Machine-learning estimates, not calculations

formula  functional  remark  work of separation [J/m²]
P4132 Ta3Al2C(110) on F-43m SiGe(110)  surrogate r²SCAN+rVV10  this method failed a lab check: work of separation  3.02
I4/mmm TiGa3(001) on I4/m Ti5Te4(110)  surrogate r²SCAN+rVV10  -  1.47
Cu₃Au(110) covered by CuAu(001)  surrogate r²SCAN+rVV10  -  3.41
BaSnO₃(100) covered by ScPd₃(100)  surrogate r²SCAN+rVV10  this method failed a lab check: work of separation  2.76
MgCu₂(111) covered by VB(111)  surrogate r²SCAN+rVV10  -  3.67
Ni(001) on MoB2(10−14) (rhombohedral MoB2 structure)  surrogate r²SCAN+rVV10  this method has passed no lab check, and failed one on pairs that react  4.34
Re(0001) on Nb-ended Nb2AlC(0001) (211 MAX structure)  surrogate r²SCAN+rVV10  this method has passed no lab check, and failed one on pairs that react  5.5
CeO₂(110) covered by ZrW₂(100)  surrogate r²SCAN+rVV10  this method failed a lab check: work of separation  2.81
GaSb(111)A covered by Al₅C₃N(0001)  surrogate r²SCAN+rVV10  -  0.48
Pa(110) covered by TaIrTe₄(001)  surrogate r²SCAN+rVV10  -  1.51
MgO₂H₂(0001) covered by Mg₂PN₃(100)  surrogate r²SCAN+rVV10  -  1.2
FeP₂(101) covered by Ag(100)  surrogate r²SCAN+rVV10  this method failed a lab check: work of separation  2.07